| compound | symmetry | theory | frequency of the uppermost LO branch as q → 0 [cm⁻¹] |
|---|---|---|---|
| K3MnF7 | P4/mbm | ML-r2SCAN+U | 665 |